These notes report only estimates from a machine-learned model of what the named methods would give, not calculations or measurements. Some random noise has been added.

For the complex binding energy (sum of the two neutral formation energies minus that of the neutral pair) for the 1NN complex of the Ni interstitial with the N_i defect in rhombohedral LaAlO3, the ML-predicted HSE06 value is about 4.4 eV.
Evaluating the work of separation for the Tl(0001)/PtCoO2(11-20) (delafossite structure) stack with O at a coverage of 1.25 ML between the layers (remark: not checked against measurements) with ML-predicted r2SCAN gives about 1.4 J/m2.
ML-predicted r2SCAN | Co(0001) deposited over 10.6 Si atoms per square nanometre on sinoite-type Si2N2O(110) (remark: not checked against measurements) | interfacial work of separation | 1.7 J/m2
When an adsorbed Cr atom next to As occupying one W site in monolayer WSe2 is treated with ML-predicted HSE06, the pair binding energy (energy of the isolated neutral defects minus that of the neutral pair) is about 3.64 eV.
The table lists the ML-predicted HSE06 neutral-state binding energy for the first-neighbour pair formed by a single Pt interstitial and La substituting for Ge in germanium as about 1.99 eV.
For the H_i defect at the plane of contact between HfGe and Si(110) (remark: an idealized interface), the bulk-to-interface transfer energy (dopant energy at the best interface site minus that in the semiconductor) expected from ML-predicted r2SCAN is -1.2 eV.
Next is Rh(001) deposited over C at 4.6 atoms per nm² on delafossite-type PdCoO2(01-12) (remark: this method has passed no lab check, and failed one on pairs that react), where ML-predicted r2SCAN+rVV10 puts the relaxed interfacial work of separation at 1.97 J/m2.
The ML-predicted HSE06 result for the pair binding strength (energy by which the neutral pair lies below its separate neutral constituents) of Bi at a site normally held by Mo adjacent to Li substituting for Te in monolayer MoTe2 is about 1.63 eV.
The value we adopt for the ML-predicted r2SCAN+rVV10 separation energy per unit area (after relaxation, impurity kept on the side that minimizes the energy) of the Re(0001)/TaN-ended ε-TaN-type TaN(11-21) stack with C impurities at 6.7e14 cm⁻² between the layers (remark: this method has passed no lab check, and failed one on pairs that react) is 3.52 J/m2.
The ML-predicted HSE06 functional places the pair stabilization energy (energy saved by combining two neutral defects into a neutral complex) for Li at an interstitial site as a nearest neighbour of a single Ag interstitial in SrTiO3 at about 1.0 eV.
